Within ML-DFT (r2SCAN), a (103)-oriented surface of CdGeP$_2$ (space group #122) is found to have a surface energy of 0.81 J/m².
Within ML-r2SCAN+rVV10, a (001)-oriented surface of ScCo$_4$ (space group #127) is found to have a surface energy of 2.42 J/m².
A (20$\bar{2}$1)-oriented surface of Mg$_3$Cu$_3$Au$_2$Be (space group #189) was studied in ML-DFT (r2SCAN), where its surface energy equals 1.17 J/m².
A (001)-oriented surface of RaMg$_3$CN$_4$ (space group #8) was studied in ML-DFT (r2SCAN), where its surface energy equals 0.75 J/m².
A (10$\bar{1}$1)-oriented surface of ZrNb$_2$Ta$_2$ (space group #194) was studied in ML-DFT (r2SCAN), where its surface energy equals 2.25 J/m².
A (0001)-oriented surface of In$_2$Hf$_2$Ta$_2$N$_3$ (space group #187) was studied in ML-DFT (r2SCAN), where its surface energy equals 0.77 J/m².
Within ML-DFT (r2SCAN), the (011) surface of NaMg2PbSe3Br (space group Pmmm) is found to have a surface energy of 0.32 J/m².
Within ML-r2SCAN+rVV10, a (111)-oriented surface of CuAu$_6$In$_2$ (space group #69) is found to have a surface energy of 1.04 J/m².
A (010)-oriented surface of Na$_2$NiSnF$_8$ (space group #65) was studied in ML-r2SCAN+U, where its surface energy equals 0.30 J/m².
Within ML-DFT (r2SCAN), a (110)-oriented surface of Ba$_2$CuAu$_4$Ge$_3$ (space group #115) is found to have a surface energy of 0.73 J/m².
The (312) surface of TiVFe6 (space group P4/mmm) was studied in ML-DFT (r2SCAN), where its surface energy equals 2.60 J/m².
Within ML-r2SCAN+rVV10, a (321)-oriented surface of Nb$_3$Ga (space group #223) is found to have a surface energy of 2.40 J/m².
Within ML-DFT (r2SCAN), the (111) surface of Cs2AgRhBr6 (space group Fm-3m) is found to have a surface energy of 0.21 J/m².
Within ML-r2SCAN+rVV10, the (010) surface of NaGaGe2Se6 (space group Cc) is found to have a surface energy of 0.39 J/m².
Within ML-DFT (r2SCAN), the (011) surface of CrFeCoNi (space group Pm) is found to have a surface energy of 2.47 J/m².
A (11$\bar{2}$6)-oriented surface of PbLuO$_2$ (space group #166) was studied in ML-DFT (r2SCAN), where its surface energy equals 0.83 J/m².